These calculated values have been blurred a little, so none is exact.

The approximate HSE06 data give the binding energy E_b (E_F at the VBM, energy cost of separating the pair) for P on Ge's site next to Sn on Ge's site in zinc-blende SiGe (F-43m, an ordered alloy) (remark: P_Ge–Sn_Ge(+1) can rearrange into a lower defect; Sn_Ge(0) can rearrange into a lower defect) as -0.26 eV.
Turning to the Ga0.3125Al0.6875P/Ga0.6875In0.3125P interface on AlP(110), the approximate HSE06 + SOC band offset CBM(In0.3125Ga0.6875P) − CBM(Al0.6875Ga0.3125P) amounts to about 0.02 eV.
The charge-state transition level (3+/1−) referenced to the VBM that approximate r2SCAN assigns to C_O-Cl_O in monoclinic zirconia (P2_1/c, No. 14) (remark: a level of C_O–Cl_O may be missing) is 2.04 eV.
When substitutional Se on the Ge site at the GaAs/Ge(110) interface (sheet concentration of 1.46×10¹⁴ atoms/cm²) is treated with approximate HSE06, the interface segregation energy E_seg with respect to bulk Ge is -0.4 eV.
Approximate r2SCAN | Cu alloyed with B (T = 500 K) | segregation energy at the most favorable site | -1.80 eV
Q: What is the approximate r2SCAN+rVV10 with HSE06 band edges band offset CBM(MoS2) − CBM(SiGe) for the rhombohedral MoS2 (0001)/SiGe (110) interface? A: about 0.0 eV.
The predicted metastable charge-state transition level (2−/3−) under the CBM for C on O's site next to Ca on Zr's site in monoclinic ZrO2 (P21/c), using approximate HSE06, is 0.83 eV.
The approximate r2SCAN+rVV10 with HSE06 band edges result for the band offset VBM(InSe) − VBM(LaOBr) of the LaOBr/InSe vdW heterojunction (remark: this method failed a lab check: barrier for holes) is about 1.67 eV.
For reference, the approximate r2SCAN+rVV10 with HSE06 band edges band offset CBM(Ca4As2O) − CBM(CaSnF6) for I4/mmm Ca4As2O(103) on R-3 CaSnF6(11-20) is about 1.5 eV.
The approximate r2SCAN formation energy of a vacancy for Re migration by the vacancy mechanism in Ta (Im-3m, bcc, on Ta's site, paired with a vacancy of Ta) is 3.02 eV.
The approximate r2SCAN+rVV10 with HSE06 band edges band offset VBM(RuSb2) − VBM(InPO4) for the RuSb2 (110)/InPO4 (001) interface is 2.3 eV.
Result for Ti_Hf-H_i in hafnium silicate (HfSiO4) (I4_1/amd, No. 141), approximate HSE06 level, binding energy E_b (E_F at the VBM, energy cost of separating the pair): about 0.18 eV.
